{"compound": "monoclinic Ba₂Sn₃S₈ (barium tin sulfide)", "space_group": "C2/m", "method": "ML-r²SCAN", "electronic dielectric constant": 5.68}
{"compound": "tetragonal BaSr₂ intermetallic", "space_group": "I4₁/amd", "method": "ML-r²SCAN", "plasma energy ħω_p [eV]": 1.73}
{"compound": "tetragonal Zr₃Zn₈Ga₅AgIr", "space_group": "P4/mmm", "method": "ML-r²SCAN", "estimated band gap [eV]": 0.00}
{"compound": "YTaO₄(010) (M′-fergusonite type)–Sb(0001) interface", "method": "ML-r²SCAN+rVV10 with HSE06 band edges", "electron injection barrier [eV]": 1.52}
{"compound": "monolayer ZrNCl on W(110)", "method": "ML-r²SCAN+rVV10 with HSE06 band edges", "remark": "this method failed a lab check", "electron injection barrier [eV]": 0.08}
{"compound": "amorphous Si86Hf14 oxynitride with 20% N", "method": "ML-r²SCAN+rVV10", "remark": "a learned potential made the glass", "material density [g/cm3]": 3.33}
{"compound": "Ba2Mg2CuP3", "space_group": "P63/mmc", "system": "Si on P's site", "method": "ML-HSE06", "remark": "further charges may be stable", "(−/0) thermodynamic transition level above the valence band edge [eV]": 0.33}
{"compound": "orthorhombic Y₃NiAl₃ intermetallic", "space_group": "Imm2", "method": "ML-r²SCAN", "plasma energy ħω_p [eV]": 3.09}
{"compound": "rhombohedral BaMg₃(CO₃)₄", "space_group": "R32", "system": "francium on the barium site, under the most favorable growth conditions for the defect", "method": "ML-r²SCAN with HSE06 band edges", "remark": "further charges may be stable", "energy of defect formation with the Fermi level at the gap centre [eV]": -0.48}
{"compound": "tetragonal InGaN₂ (indium gallium nitride)", "space_group": "I-42d", "system": "nitrogen vacancy", "method": "ML-DD-RSH-CAM", "remark": "further charges may be stable", "(0/+) thermodynamic transition level above the valence band edge [eV]": 1.59}
{"compound": "monoclinic AgP₄N₇", "space_group": "P2₁", "method": "ML-HSE06", "estimated band gap [eV]": 4.64}
{"compound": "rhombohedral Mg₂Sc₃CrS₈ (magnesium scandium chromium sulfide)", "space_group": "R-3m", "system": "(01-18) slab", "method": "ML-r²SCAN+rVV10", "surface energy per unit area [J m⁻²]": 0.86}
{"compound": "Dy3Rh4Ge13", "space_group": "Pm-3n", "system": "(110) surface", "method": "ML-r²SCAN", "workfunction [eV]": 4.12}
{"compound": "monoclinic Pa₃Ta₃Cu₂ intermetallic", "space_group": "Cm", "method": "ML-r²SCAN", "estimated band gap [eV]": 0.00}
{"compound": "triclinic Na₁₂AlZn₂ReSiGe₄", "space_group": "P-1", "method": "ML-HSE06", "electronic dielectric constant": 11.1}
{"compound": "non-crystalline C₇₃B₁₄N₁₃ (mass density 1.827 g cm⁻³)", "method": "ML-r²SCAN+rVV10", "remark": "a learned potential made the glass", "formation energy [eV per atom]": 0.26}
{"compound": "tetragonal RbNa₈Ag₄ intermetallic", "space_group": "I4/mmm", "system": "(001) slab", "method": "ML-RPBE", "E_ads(N) from RPBE [eV]": 0.99}
{"compound": "monoclinic Mn₃AcN₄ (manganese actinium nitride)", "space_group": "C2/m", "method": "ML-r²SCAN", "ρ(300 K) [uOhm cm]": 100}
{"compound": "crystalline Y₃ZrN₄–a-HfO₂ interface, with 2 O/nm² at the interface", "method": "ML-r²SCAN", "remark": "a learned potential made the glass; this method failed a lab check", "effective work function (EWF) [eV]": 3.80}
{"compound": "GaRhF6", "space_group": "R-3", "method": "ML-r²SCAN+U and HSE06", "electronic dielectric constant": 2.69}
{"compound": "hexagonal Sr₄NiCuZn₂ intermetallic", "space_group": "P-6m2", "method": "ML-r²SCAN+rVV10", "plasma energy ħω_p [eV]": 3.46}
{"compound": "non-crystalline SrO-Y₂O₃-SiO₂ (24.2 mol% Y₂O₃ and 17.4 mol% SiO₂, balance SrO)", "method": "ML-r²SCAN with HSE06's shift", "remark": "a learned potential made the glass; this method failed a lab check", "estimated Tauc gap [eV]": 4.85}
{"compound": "SnCF8", "space_group": "P21/c", "method": "ML-r²SCAN+rVV10", "enthalpy of formation [eV per atom]": -2.33}
{"compound": "W(110) on ZnGa2O4(001) (spinel structure)", "method": "ML-r²SCAN+rVV10", "remark": "this method failed a lab check", "separation work [J m⁻²]": 1.68}
{"compound": "non-crystalline As₃₉S₃₉Ga₁₁Se₁₁", "method": "ML-r²SCAN+D3", "remark": "a learned potential made the glass", "formation energy [eV per atom]": -0.18}
{"compound": "triclinic GdLuGaAlTe₆", "space_group": "P-1", "method": "ML-HSE06", "electronic dielectric constant": 7.72}
{"compound": "In₀.₀₆₂₅Al₀.₀₆₂₅Ga₀.₈₇₅As₀.₆₂₅P₀.₃₁₂₅Sb₀.₀₆₂₅–Si₁₋ₓGeₓ (x = 0.96875) heterointerface, (110) orientation, at the in-plane lattice constant of Si", "method": "ML-HSE06 + SOC", "remark": "this method failed a lab check", "electron barrier from In₀.₀₆₂₅Al₀.₀₆₂₅Ga₀.₈₇₅As₀.₆₂₅P₀.₃₁₂₅Sb₀.₀₆₂₅ into Si₀.₀₃₁₂₅Ge₀.₉₆₈₇₅ [eV]": -0.15}
{"compound": "orthorhombic Cu₂Hg₃S₄ (copper mercury sulfide)", "space_group": "Pbcn", "method": "ML-r²SCAN", "electronic part of the relative permittivity at the r²SCAN level": 10.2}
{"compound": "non-crystalline Fe₄₂P₂₄H₂₃O₁₁ (mass density 2.348 g cm⁻³)", "method": "ML-r²SCAN+rVV10", "remark": "a learned potential made the glass", "formation energy [eV per atom]": -0.19}
{"compound": "TiV3Si3N2", "space_group": "I4/mcm", "method": "ML-r²SCAN", "shear elastic modulus [GPa]": 135}
{"compound": "orthorhombic LaSiGa", "space_group": "Pnma", "method": "ML-r²SCAN", "plasma energy ħω_p [eV]": 2.07}
{"compound": "two-layer Na₂Sn(OH)₆ slab", "method": "ML-r²SCAN+rVV10", "remark": "this method failed a lab check", "work of adhesion (Wad) [J m⁻²]": 0.434}